# ML estimates for materials that may not exist

We ran ML-r²SCAN on orthorhombic Ga1 Nb3 Si1 in #65 and found that its unscreened plasma frequency is 3.0 eV.
When tetragonal Cr3 Fe9 Mn1 Nb4 Y3 in #123 is calculated with ML-r²SCAN, the unscreened plasma frequency is 2.4 eV.
When orthorhombic Ga1 La2 Si1 in #38 is calculated with ML-r²SCAN, the unscreened plasma frequency is 2.5 eV.
When cubic Ga16 Hf6 Ni7 in #225 is calculated with ML-r²SCAN, the unscreened plasma frequency is 2.5 eV.
We ran ML-r²SCAN on tetragonal La9 Ni1 Sc2 Zn12 in #123 and found that its unscreened plasma frequency is 3.0 eV.
When tetragonal Ir4 Nb1 Zn3 in #123 is calculated with ML-r²SCAN, the unscreened plasma frequency is 4.7 eV.
We ran ML-r²SCAN on monoclinic As1 Sb3 Si2 in #6 and found that its unscreened plasma frequency is 3.9 eV.
When orthorhombic La5 Mg4 Sr2 Zn19 in #38 is calculated with ML-r²SCAN, the unscreened plasma frequency is 2.7 eV.
We ran ML-r²SCAN on tetragonal Au2 Ba5 Sn1 in #140 and found that its unscreened plasma frequency is 1.6 eV.
We ran ML-r²SCAN on Pd3Au4Al7 in Cmce and found that its unscreened plasma frequency is 5.2 eV.
We ran ML-r²SCAN on Y2Co3Zn14 in R-3m and found that its unscreened plasma frequency is 2.6 eV.
When rhombohedral Nb9 Pd2 Pt4 Zr12 in #146 is calculated with ML-r²SCAN, the unscreened plasma frequency is 2.5 eV.
When rhombohedral P1 Sn1 V2 in #160 is calculated with ML-r²SCAN, the unscreened plasma frequency is 2.9 eV.
We ran ML-r²SCAN on Sc3Zn4Cu5Au5 in C2/c and found that its unscreened plasma frequency is 3.9 eV.
We ran ML-r²SCAN on trigonal Cr1 Mo1 N2 in #156 and found that its unscreened plasma frequency is 2.5 eV.
When Sc6Zn3Al in P21/m is calculated with ML-r²SCAN, the unscreened plasma frequency is 1.6 eV.
We ran ML-r²SCAN on tetragonal Ir2 La1 Zn4 in #136 and found that its unscreened plasma frequency is 4.5 eV.
When CaLa2Pt in Cmcm is calculated with ML-r²SCAN, the unscreened plasma frequency is 2.5 eV.
When tetragonal Al18 Ir3 Ni10 Zr3 in #141 is calculated with ML-r²SCAN, the unscreened plasma frequency is 2.5 eV.
When tetragonal Ca1 Pt2 Sr2 in #127 is calculated with ML-r²SCAN, the unscreened plasma frequency is 2.0 eV.
We ran ML-r2SCAN+rVV10 on orthorhombic Nb1 Se8 W3 in #25 and found that its unscreened plasma frequency is 1.6 eV.
We ran ML-r²SCAN on Ta4MnNb4Ni3 in P2/m and found that its unscreened plasma frequency is 2.9 eV.
We ran ML-r²SCAN on rhombohedral Hf6 O1 Sn2 in #167 and found that its unscreened plasma frequency is 2.1 eV.
We ran ML-r²SCAN on monoclinic Mo6 Sc2 W1 in #12 and found that its unscreened plasma frequency is 4.3 eV.